Rough figures, taken from calculations and perturbed at random.

We report the approximate HSE charge-state transition level (0/2-) referenced to the VBM for Sr on La's site next to Sr on La's site in hexagonal La2O3 (P-3m1) (remark: the host may rearrange around Sr_La–Sr_La(0)) as 1.2 eV.
Turning to a solid solution of palladium in iridium at a temperature of 500 K, the approximate r²SCAN ΔE_seg (deepest site) amounts to -0.61 eV.
For the (Hf_Zr–Va_Zr) defect complex in monoclinic zirconia (remark: the host may rearrange around Hf_Zr–v_Zr(-1); Hf_Zr–v_Zr can rearrange into a lower defect), the charge-state transition level (-/4-) referenced to the VBM expected from approximate r²SCAN is about 0.88 eV.
Method: approximate HSE; property: charge-state transition level (3+/2+) under the CBM; structure: the (Si_Y–Si_Y) defect complex in cubic yttrium oxide; value: 4.7 eV.
The approximate PBE0 functional places the charge-state transition level (+/0) referenced to the VBM for the (O_F–Va_F) defect complex in calcium fluoride (Fm3̄m, cubic) at 4.3 eV.
If approximate r²SCAN is used for magnesium diffusing interstitially in hexagonal lanthanum oxide (+2 charge state) (remark: The lowest form's or the saddle's largest moves, in the smaller cell and then in HSE06, add up to over 0.8 Å, so HSE06's value is less sure), the resulting migration barrier within the (0 0 1) plane is 0.8 eV.
Going by approximate r²SCAN, the lowest energy found at a separation of 4.83 Å relative to the nearest-neighbor pair (charge state +2) for the (F_O–Sb_Sn) defect complex in tetragonal rutile tin dioxide should be about -0.04 eV.
If approximate HSE06 (VASP, unrelaxed, k points: 2) is used for the As dopant occupying the Ge position surrounded by 5 Ti and 2 Si within amorphous Ti₀.₅₀(Si,Ge)0.50 in contact with Si₀.₅Ge₀.₅ (site 6 of sample 6), the resulting change in electron Schottky barrier height is 0.0 eV.
According to approximate r²SCAN, the vacancy–solute binding energy (positive values indicate attraction) for vacancy-mediated niobium diffusion on the rhodium sublattice in fcc rhodium equals about 0.01 eV.
